Values estimated by a neural network for real and hypothetical materials.

ML-HSE06 hybrid DFT predicts that LiEu₂CN₂Br₃ (Fd3̄m) has a high-frequency dielectric constant of 3.56. ML-r²SCAN+U gives MgSmGeO₅ (Cmc2₁) (remark: without LO-TO splitting) a highest Γ-point phonon frequency of 827 1/cm. ML-HSE06 hybrid DFT predicts that Ca4SbAsI2 (P2/m) has a predicted VBM–CBM gap of 1.71 eV. ML-r2SCAN meta-GGA predicts that a-HfO₂ with a crystalline Mo₃ScN₄ overlayer (remark: a learned potential made the glass) has an unrelaxed work of separation of 2.17 J/m2.